Approximate values: calculated results with some random noise added.

Checked the approximate r²SCAN+rVV10 with HSE06 band edges valence band offset E_v(ZrS2) − E_v(MoSTe) for the 2D heterostructure MoSTe/ZrS2 (remark: unreliable, as it has next to no gap; this method failed a lab check: barrier for holes) and got about -1.6 eV.
Note on the 2D heterostructure SnS/BiTeI (remark: unreliable, as it has next to no gap; this method failed a lab check: barrier for holes): valence band offset E_v(BiTeI) − E_v(SnS) with approximate r²SCAN+rVV10 with HSE06 band edges is -1.80 eV.
The predicted valence band offset E_v(WSi2N4) − E_v(GeS) for the 2D heterostructure GeS/WSi2N4 (remark: this method failed a lab check: barrier for holes), using approximate r²SCAN+rVV10 with HSE06 band edges, is about -0.2 eV.
Based on approximate r²SCAN+rVV10 with HSE06 band edges, the valence band offset E_v(PtTe2) − E_v(WSeTe) for WSeTe on PtTe2 (remark: this method failed a lab check: barrier for holes) is estimated at -0.03 eV.
The predicted valence band offset E_v(Mo0.5W0.5S2) − E_v(MoSeTe) for the 2D heterostructure MoSeTe/Mo0.5W0.5S2 (remark: this method failed a lab check: barrier for holes), using approximate r²SCAN+rVV10 with HSE06 band edges, is about -0.68 eV.
Next is the 2D heterostructure MoSi2N4/HfNCl (remark: this method failed a lab check: barrier for holes), where approximate r²SCAN+rVV10 with HSE06 band edges puts the valence band offset E_v(HfNCl) − E_v(MoSi2N4) at about -1.59 eV.
Applied to the 2D heterostructure MgAl2Se4/MoSTe (remark: this method failed a lab check: barrier for holes), approximate r²SCAN+rVV10 with HSE06 band edges gives the valence band offset E_v(MoSTe) − E_v(MgAl2Se4) as 0.4 eV.
Using approximate r²SCAN+rVV10 with HSE06 band edges, we find that the valence band offset E_v(WTeS) − E_v(Mo0.75W0.25S2) for the 2D heterostructure Mo0.75W0.25S2/WTeS (remark: this method failed a lab check: barrier for holes) is -0.05 eV.
The approximate r²SCAN+rVV10 with HSE06 band edges valence band offset E_v(ZrSSe) − E_v(MoTeS) for the 2D heterostructure MoTeS/ZrSSe (remark: this method failed a lab check: barrier for holes) is -0.08 eV.
The short answer is that the approximate r²SCAN+rVV10 with HSE06 band edges valence band offset E_v(HfS2) − E_v(PtSSe) for the 2D heterostructure PtSSe/HfS2 (remark: this method failed a lab check: barrier for holes) is about -0.7 eV.
Note that the approximate r²SCAN+rVV10 with HSE06 band edges valence band offset E_v(SnSe2) − E_v(MgBr2) for the 2D heterostructure MgBr2/SnSe2 (remark: this method failed a lab check: barrier for holes) is 1.81 eV.
